Machine-learning estimates, not calculations

* monoclinic HfO2, Ca_Hf-Na_i complex: ML-predicted HSE06 (remark: shallow levels aren't counted) CBM-referenced depth of ε(+1/-1) 4.73 eV
* C [Fd-3m], 1NN complex of interstitial C with substitutional Si on the C site: estimated HSE06 energy lowering upon pairing, Si_C(0) + C_i(+1) → Si_C–C_i(+1) 1.29 eV
* HfZrO4 [Pc], Be_Zr-La_Zr pair, an ordered alloy: estimated HSE06 complex binding energy for total charge 0 1.53 eV
* β-Ga2O3, interstitial O atom as a nearest neighbour of S on the O sublattice: estimated HSE06 (remark: shallow levels aren't counted) transition level above valence band (+5/+4) 0.45 eV
* alpha-SnO, Ga at a site normally held by Sn and Si on the Sn sublattice on neighbouring sites: estimated HSE06 association energy for Ga_Sn(-1) + Si_Sn(0) → Ga_Sn–Si_Sn(-1) 0.07 eV
* silicon, 1NN complex of the Cl_i defect with an interstitial Cr atom: estimated HSE06 complex binding energy for total charge 0 1.07 eV
* α-Al2O3, Cr_i defect immediately neighbouring substitutional C on the Al site: ML-predicted HSE06 (remark: shallow levels aren't counted) -2/-3 transition level relative to the CBM (downward) 1.67 eV
* 4H-SiC [P63mc], substitutional Mo on the Si site paired with the Ge-on-C substitution at nearest-neighbour distance: ML-estimated HSE06 binding energy at E_F = the conduction band's bottom 0.3 eV